# Surrogate-model predictions for materials that may not exist (not calculations)

La4RhAsTe2 (P2/m) was studied in ML-DFT (r2SCAN), where its electrical resistivity at 300 K equals 108 micro-ohm cm.

The (101) surface of Ca3InO (P1) was studied in ML-DFT (r2SCAN), where its work function equals 3.01 eV.

the ZnSe (110)–NbH2 interface was studied in ML-r2SCAN with HSE06 band edges (remark: this method failed a lab check), where its n-type Schottky barrier height equals 0.86 eV.

Within ML-r2SCAN+rVV10, Cd2Zn2SeS3 (C2) is found to have a mean κ_lat at 300 K with no phonon–isotope scattering (r2SCAN phonon BTE) of 7.8 W m⁻¹ K⁻¹.

Cmce Bi2TeO6(010) on F-43m GaAs(100) was studied in ML-r2SCAN+rVV10 (remark: this method failed a lab check), where its work of separation W_sep equals 1.80 J/m².

Within an ML model of a dielectric-dependent hybrid + spin-orbit coupling, the junction between β-Al0.5Ga1.5O3 and β-Al0.75In0.25GaO3 (substrate: β-Al0.25Ga1.75O3(010)) (remark: this method failed a lab check) is found to have a barrier height for holes going from the first layer to the second layer of 0.04 eV.

Within ML-DFT (r2SCAN), amorphous (Ga2O3)0.667(GeO2)0.333 (remark: a learned potential made the glass) is found to have a low-frequency dielectric constant of 10.6.

Within ML-DFT (r2SCAN), Sc3Ir2Zn3 (P-62m) is found to have a plasma energy of 4.16 eV.

Fr2CuO2 (I4/mmm, no. 139) was studied in ML-r2SCAN+rVV10, where its E_form equals -1.09 eV/atom.

Ti5Mn2AlFe5Hg2 (Amm2, no. 38) was studied in ML-DFT (r2SCAN), where its electrical resistivity at 300 K equals 60 micro-ohm cm.

the Ca2La2S5 (001) surface (P21/c, no. 14) (from the bulk band edges) was studied in ML-hybrid DFT (HSE06), where its ionization potential equals 5.24 eV.

Within ML-DFT (PBEsol), the Mg2Nd5S8 (01-11) surface (P-3m1, no. 164) is found to have a work function of 3.04 eV.

amorphous (La2O3)0.575(CaO)0.236(SiO2)0.189 was studied in ML-r2SCAN with HSE06's shift (remark: a learned potential made the glass; this method failed a lab check), where its predicted optical band gap (Tauc) equals 5.08 eV.

amorphous Mo40Al6B54 (at.%) was studied in ML-DFT (r2SCAN) (remark: a learned potential made the glass), where its gravimetric density equals 7.35 g/cm3.

amorphous W77B23 was studied in ML-DFT (r2SCAN) (remark: a learned potential made the glass), where its ΔE_f equals 0.18 eV/atom.

Within ML-r2SCAN with HSE06 band edges, H at an interstitial site in germanium (Fd-3m, no. 227) (under the most favorable growth conditions for the defect) (remark: further charges may be stable) is found to have an E_form (E_F at midgap) of 2.07 eV.

Within ML-DFT (r2SCAN), ScCu2Ga on Ga2AsP(110) is found to have a specific interfacial energy of 0.20 J/m².

orthorhombic Sr2In2O5 (100) on a trigonal AgScSe2 (10-12) substrate was studied in ML-r2SCAN+rVV10 with HSE06 band edges, where its barrier height for holes going from the film to the substrate equals -0.80 eV.

the junction between In0.3125Ga0.6875As and In0.125Ga0.875As0.75P0.25 (substrate: In0.125Ga0.875As(001)) was studied in ML-HSE06 + spin-orbit coupling (remark: this method failed a lab check), where its barrier height for electrons going from the first layer to the second layer equals 0.28 eV.

Within ML-DFT (r2SCAN), amorphous Hf0.63Al0.25La0.12O1.15N0.45 (remark: a learned potential made the glass) is found to have a low-frequency dielectric constant of 19.8.

Fe (110) bonded to N-ended TaN (11−21) (ε-TaN type) was studied in ML-r2SCAN+rVV10 (remark: this method failed a lab check), where its work of separation W_sep equals 3.44 J/m².

Within an ML model of a learned potential, amorphous As30O63Se7 is found to have a specific mass of 3.71 g/cm3.

Within ML-r2SCAN+rVV10 with HSE06 band edges, Cu on Zn's site in Zn5Te4S (Imm2) (remark: further charges may be stable) is found to have a (-/0) defect level above the top of the valence band of 0.26 eV.

Within ML-r2SCAN+rVV10, orthorhombic RuP2 (010) deposited on rhombohedral Ca2PI (10-14), fit 2 (remark: this method failed a lab check) is found to have a work of separation W_sep of 0.88 J/m².